Output of a DFT surrogate for real and hypothetical materials (not first-principles results)

Task: estimate the ML-r²SCAN+rVV10 result for glassy Te$_{0.53}$Si$_{0.47}$O$_{2}$ (remark: a learned potential made the glass).
Answer: mass density 4.22 g/cm^3

Task: estimate the ML-DFT (r2SCAN) result for Ti$_{3}$Mo$_{5}$Os (R-3).
Answer: shear modulus G 97 GPa

Task: estimate the ML-r²SCAN+rVV10 with HSE06 band edges result for the $\mathrm{Cd_{Se}}$ defect in CdSe (R-3) (remark: further charges may be stable).
Answer: acceptor level (0/-) above E$_{v}$ 1.80 eV

Task: estimate the ML-DFT (r2SCAN) result for La$_{10}$Zn$_{4}$Ru$_{3}$C$_{3}$ (P-4m2).
Answer: estimated E$_{gap}$ 0.00 eV

Q: What does ML-r²SCAN+rVV10 with HSE06 band edges give for BaHfN$_{2}$(001) (P4/nmm) contacted by MgAu(110) (Pm-3m) (remark: this method failed a lab check)?
A: The n-type Schottky barrier is 1.09 eV.

Task: estimate the ML-DFT (r2SCAN) result for TiCo$_{2}$SiNi$_{4}$ (C2/m).
Answer: ΔH$_{f}$ -0.31 eV atom⁻¹

Q: What does ML-r²SCAN+rVV10 with HSE06 band edges give for the monolayer MoSe$_{2}$/AuIn$_{2}$(111) interface (remark: this method failed a lab check)?
A: The n-type Schottky barrier is 0.61 eV.

Q: What does ML-DFT (r2SCAN) give for Mg2Ag5Ga (Pbam)?
A: The ΔH$_{f}$ is -0.11 eV atom⁻¹.

Task: estimate the ML-DFT (r2SCAN) result for B4PrRu4 (No. 142) (remark: 4f levels left out).
Answer: estimated E$_{gap}$ 0.00 eV

Q: What does ML-r²SCAN and HSE06 give for CoAlTeO$_{6}$ (Cmcm)?
A: The optical dielectric constant is 4.50.

Q: What does ML-DFT (PBEsol) give for the (133) surface of Sm2Co5B4 (Fmmm)?
A: The electron work function is 3.78 eV.

Task: estimate the ML-r²SCAN+rVV10 result for amorphous B61Si21Zn18 oxide (remark: a learned potential made the glass).
Answer: mass density 2.49 g/cm^3